Estimated by a model fitted to DFT

| formula | symmetry | case | theory | remark | result |
|---|---|---|---|---|---|
| A-lanthana | - | complex of O-site C and an O-on-La antisite | estimated HSE06 | shallow levels aren't counted | transition level above valence band (-4/-5) 4.33 eV |
| diamond cubic silicon | Fd-3m | complex of Cu at an interstitial site and Ni at an interstitial site | ML-HSE06 | shallow levels aren't counted | transition level above valence band (+1/0) 0.97 eV |
| monoclinic ZrO2 | P21/c | N on O's site next to interstitial Co | estimated HSE06 | shallow levels aren't counted | transition level above valence band (+2/+1) 1.79 eV |
| diamond (carbon) | - | complex of substitutional Ag and substitutional Pd | ML-predicted HSE06 | shallow levels aren't counted | transition level above valence band (0/-1) 2.08 eV |
| monoclinic gallium(III) oxide | - | complex of O-site As and Cu at an interstitial site | ML-HSE06 | shallow levels aren't counted | transition level above valence band (+3/+2) 1.57 eV |
| cubic calcium fluoride | - | complex of Ca-site Mo and N at an interstitial site | estimated HSE06 | shallow levels aren't counted | transition level above valence band (+2/+1) 2.77 eV |
| alpha-quartz silicon dioxide | - | complex of a vacant Si site and K at an interstitial site | surrogate HSE06 | shallow levels aren't counted | transition level above valence band (0/-1) 3.03 eV |
| wurtzite beryllia | - | complex of Be-site Sc and N at an interstitial site | ML-estimated HSE06 | shallow levels aren't counted | transition level above valence band (0/-2) 6.52 eV |
| cubic yttria | Ia-3 | complex of Y-site Zr and Co at an interstitial site | estimated HSE06 | shallow levels aren't counted | transition level above valence band (+1/0) 4.78 eV |
| 3C-silicon carbide | F-43m | complex of Cl at an interstitial site and Li at an interstitial site | ML-estimated HSE06 | shallow levels aren't counted | transition level above valence band (+2/0) 1.55 eV |
| zinc-blende gallium(III) arsenide | - | complex of Ga-site C and Ga-site La | ML-estimated HSE06 | shallow levels aren't counted | transition level above valence band (+1/0) 1.22 eV |
| 3C-gallium(III) phosphide | - | complex of Ga-site Be and P-site Si | estimated HSE06 | shallow levels aren't counted | transition level above valence band (+1/0) 0 eV |
| rhombohedral LaAlO3 | R-3c | Si on Al's site next to interstitial vanadium (V, which isn't a vacancy) | estimated HSE06 | shallow levels aren't counted | transition level above valence band (+4/+3) 2.2 eV |
| HfZrO₄ (HZO) | Pc | complex of Zr-site Ag and Hf-site Li, an ordered alloy | ML-predicted HSE06 | shallow levels aren't counted | transition level above valence band (-5/-6) 2.51 eV |
| 2H-aluminum nitride | - | complex of H at an interstitial site and the N self-interstitial | ML-HSE06 | shallow levels aren't counted | transition level above valence band (0/-2) 4.27 eV |
| Cu2O | Pn-3m | vacancy of Cu next to interstitial Ni | ML-HSE06 | shallow levels aren't counted | transition level above valence band (+1/0) 0.46 eV |
| monoclinic HfO2 | P21/c | interstitial Cu next to interstitial H | surrogate HSE06 | shallow levels aren't counted | transition level above valence band (+2/0) 3.64 eV |
| rutile stannic oxide | - | complex of O-site Cl and Sn-site Fe | ML-HSE06 | shallow levels aren't counted | transition level above valence band (+2/+1) 0.45 eV |
| 2H-molybdenum disulphide | - | complex of Mo-site Fe and Mo-site Re | estimated HSE06 | shallow levels aren't counted | transition level above valence band (+1/0) 0.99 eV |
| CuAu-type InGaAs₂ | - | complex of Ga-site Ca and an In-on-Ga antisite, an ordered alloy | estimated HSE06 | shallow levels aren't counted | transition level above valence band (0/-1) 0.08 eV |
| c-boron nitride | - | complex of B-site La and H at an interstitial site | ML-predicted HSE06 | shallow levels aren't counted | transition level above valence band (+1/-1) 4.31 eV |
| wurtzite gallium(III) nitride | - | complex of the Ga self-interstitial and Li at an interstitial site | ML-predicted HSE06 | shallow levels aren't counted | transition level above valence band (+4/+2) 1.54 eV |
| sinoite (disilicon dinitride oxide) | - | complex of a vacant Si site and H at an interstitial site | surrogate HSE06 | shallow levels aren't counted | transition level above valence band (0/-1) 1.91 eV |
| α-aluminum oxide | R-3c | complex of Al-site Ge and Al-site Sr | ML-HSE06 | shallow levels aren't counted | transition level above valence band (-2/-4) 8 eV |